Surrogate-model predictions

| formula | functional | remark | ideal work of separation [J m⁻²] |
|---|---|---|---|
| Ba(110) on TiAl-ended Ti3AlC(111) (antiperovskite structure) | estimated r²SCAN+rVV10 | this method has passed no lab check, and failed one on pairs that react | 1.67 |
| film of C15 MgCu$_{2}$ (100) on α-Pt$_{2}$Si (101) | estimated r²SCAN+rVV10 | - | 2.84 |
| I4/mcm Mo5Si3(100) on Fm-3m CsH(100) | estimated r²SCAN+rVV10 | this method failed a lab check: work of separation | 1.18 |
| film of bcc Nb (110) on orthorhombic CaAg (010) | estimated r²SCAN+rVV10 | - | 1.84 |
| film of rutile RuO$_{2}$ (101) on MoSi2-type TaNi$_{2}$ (110) | estimated r²SCAN+rVV10 | - | 3.66 |
| film of cubic TaC (100) on zircon-type ZrSiO$_{4}$ (110) | estimated r²SCAN+rVV10 | this method failed a lab check: work of separation | 1.08 |
| Fm-3m Co(110) on R-3m Ge4As2Te7(0001) | estimated r²SCAN+rVV10 | this method failed a lab check: work of separation | 1.76 |
| P-31m SrSb2O6(10-12) on Pm-3m K3OI(100) | estimated r²SCAN+rVV10 | - | 1.7 |
| I4/m Ti5Te4(110) on Pnma Ba3GeO(010) | estimated r²SCAN+rVV10 | this method failed a lab check: work of separation | 0.96 |
| La(001) on TiSi2(111) (C54 structure) | estimated r²SCAN+rVV10 | this method has passed no lab check, and failed one on pairs that react | 2.65 |
| film of orthorhombic Ni$_{3}$B (010) on tetragonal ZrH$_{2}$ (101) | estimated r²SCAN+rVV10 | - | 3.48 |
| Ga (010)/B-terminated aluminium diboride-structured ScB$_{2}$ (0001) stack | estimated r²SCAN+rVV10 | this method has passed no lab check, and failed one on pairs that react | 3.13 |
| film of orthorhombic HfSi (210) on orthorhombic K$_{2}$S$_{3}$ (010) | estimated r²SCAN+rVV10 | this method failed a lab check: work of separation | 1.87 |
| NiAl (110)/BN (0001) (layered boron nitride type) stack | estimated r²SCAN+rVV10 | this method failed its lab check | 0.32 |
| I4/mmm In(101) on C2/m MgV2O6(001) | estimated r²SCAN+rVV10 | this method failed a lab check: work of separation | 0.39 |
| film of rhombohedral NiS (02$\bar{2}$1) on bcc Nb (100) | estimated r²SCAN+rVV10 | - | 4.01 |
| film of trigonal NiTe$_{2}$ (0001) on cubic PrB$_{6}$ (111) | estimated r²SCAN+rVV10 | - | 0.7 |
| film of tetragonal Mo$_{2}$B (101) on tetragonal Ta$_{2}$B (211) | estimated r²SCAN+rVV10 | - | 5.85 |
| P-6m2 WC(10-10) on I-42m Cu2ZnSiTe4(110) | estimated r²SCAN+rVV10 | this method failed a lab check: work of separation | 1.19 |
| film of tetragonal Zr$_{3}$Te (110) on cubic Fe$_{3}$O$_{4}$ (110) | estimated r²SCAN+rVV10 | - | 4.13 |
| P-31m BaSb2O6(10-12) on F-43m ZnS(110) | estimated r²SCAN+rVV10 | - | 0.92 |
| Cmcm TlI(001) on F-43m TmNiSb(100) | estimated r²SCAN+rVV10 | - | 1.01 |
| film of bcc W (100) on cubic NdSe (100) | estimated r²SCAN+rVV10 | - | 2.36 |
| I4/mcm Pt3Ge(101) on Fm-3m LiF(100) | estimated r²SCAN+rVV10 | this method failed a lab check: work of separation | 0.38 |
| film of orthorhombic Co$_{2}$Si (001) on cubic LaNi$_{2}$ (100) | estimated r²SCAN+rVV10 | - | 3.39 |
| film of cubic CoGa (110) on 1:2 ordered perovskite Ba$_{3}$MgNb$_{2}$O$_{9}$ (11$\bar{2}$0) | estimated r²SCAN+rVV10 | this method failed a lab check: work of separation | 1.18 |
| Fm-3m CaS(100) on F-43m GaN(100) | estimated r²SCAN+rVV10 | - | 1.11 |
| I4/mmm Hf3Te2(001) on C2/m TiO(201) | estimated r²SCAN+rVV10 | - | 0.75 |
| film of cubic CsBr (100) on cubic KCl (100) | estimated r²SCAN+rVV10 | - | 0.15 |
| film of monoclinic Cu$_{2}$SnS$_{3}$ (010) on cubic SrN$_{2}$O$_{6}$ (110) | estimated r²SCAN+rVV10 | - | 0.43 |
| Pm-3m LaSn3(100) on Cmce P(010) | estimated r²SCAN+rVV10 | this method failed a lab check: work of separation | 1 |
| film of monoclinic Nb$_{2}$Se (001) on tetragonal TiGa$_{3}$ (001) | estimated r²SCAN+rVV10 | - | 1.87 |